Estimates for ideal, clean interfaces

With ML-estimated r2SCAN+rVV10, we obtain for P-4m2 HgCdTe2(001) [zincblende (100)] on P213 FeSi(100) a work of separation of 1.4 J/m². With ML-estimated r2SCAN+rVV10, we obtain for the tetragonal Ba₃In₂O₆(001)/half-Heusler VFeSb(110) interface a work of separation of 1.1 J/m². With ML-estimated r2SCAN+rVV10, we obtain for the monoclinic TaTe₂(20-1)/cubic Cu₃Au(100) interface a work of separation of 1.4 J/m². Calculations on Pm-3n Nb3Ge(110) on I-4 Ti3Ge(110) with ML-estimated r2SCAN+rVV10 yield a work of separation of 4 J/m². With ML-estimated r2SCAN+rVV10, we obtain for the tetragonal V₈N(110)/cubic FeCo(110) interface a work of separation of 5.1 J/m². Calculations on the Td-WTe₂(001)/cubic LaPt₂(111) interface with ML-estimated r2SCAN+rVV10 yield a work of separation of 1.5 J/m². Calculations on the tetragonal TiAl₃(001)/hexagonal SrPd₅(0001) interface with ML-estimated r2SCAN+rVV10 yield a work of separation of 5.1 J/m². Calculations on the tetragonal MnIr(101)/cubic CdTe(111)A interface with ML-estimated r2SCAN+rVV10 (remark: this method failed a lab check: work of separation) yield a work of separation of 1.4 J/m². Calculations on the hexagonal Co(10-11)/rhombohedral RbSmO₂(0001) interface with ML-estimated r2SCAN+rVV10 (remark: this method failed a lab check: work of separation) yield a work of separation of 0.5 J/m². Calculations on P63/mmc Co(0001) on P-62m CaAgAs(0001) with ML-estimated r2SCAN+rVV10 (remark: this method failed a lab check: work of separation) yield a work of separation of 1.2 J/m². With ML-estimated r2SCAN+rVV10, we obtain for the cubic GaSb(110)/rhombohedral NaHoS₂(10-14) interface a work of separation of 0.3 J/m². With ML-estimated r2SCAN+rVV10, we obtain for the α-Pa(110)/cubic Ge(111) interface (remark: this method failed a lab check: work of separation) a work of separation of 2.6 J/m². Calculations on Pnma Na2S5(001) on I41/a BaWO4(112) with ML-estimated r2SCAN+rVV10 yield a work of separation of 0.5 J/m². Calculations on the C15 PrMg₂(110)/rhombohedral RbLuS₂(10-14) interface with ML-estimated r2SCAN+rVV10 (remark: this method failed a lab check: work of separation) yield a work of separation of 0.8 J/m². Calculations on the orthorhombic BaPd(111)/orthorhombic ScGe(010) interface with ML-estimated r2SCAN+rVV10 yield a work of separation of 1.3 J/m². With ML-estimated r2SCAN+rVV10, we obtain for the SnSe(010) [Cmcm]/tetragonal LaOBr(001) interface a work of separation of 0.3 J/m². With ML-estimated r2SCAN+rVV10, we obtain for the hexagonal Nb₃S₄(10-10)/rhombohedral NiTiO₃(10-11) interface (remark: this method failed a lab check: work of separation) a work of separation of 1.3 J/m². Calculations on the hexagonal Zr₅Ge₃(0001)/hexagonal Zr₅Si₃(0001) interface with ML-estimated r2SCAN+rVV10 yield a work of separation of 4.2 J/m². With ML-estimated r2SCAN+rVV10, we obtain for the fcc Ag(110)/rhombohedral Ba₃Nb₂O₈(01-12) interface (remark: this method failed a lab check: work of separation) a work of separation of 0.6 J/m². With ML-estimated r2SCAN+rVV10, we obtain for the tetragonal Sr₃Ti₂O₇(001)/trigonal AgScSe₂(10-10) interface a work of separation of 0.4 J/m². Calculations on the orthorhombic PtGe₂(010)/cubic Ca(110) interface with ML-estimated r2SCAN+rVV10 yield a work of separation of 2.6 J/m². Calculations on the hexagonal TaSi₂(10-11)/CsCl-type PrHg(111) interface with ML-estimated r2SCAN+rVV10 yield a work of separation of 2.6 J/m². Calculations on the rock-salt ThP(100)/rock-salt NaI(100) interface with ML-estimated r2SCAN+rVV10 (remark: this method failed a lab check: work of separation) yield a work of separation of 0.4 J/m². With ML-estimated r2SCAN+rVV10, we obtain for the rhombohedral SrSn₂As₂(0001)/rhombohedral KLaTe₂(01-12) interface (remark: this method failed a lab check: work of separation) a work of separation of 0.3 J/m².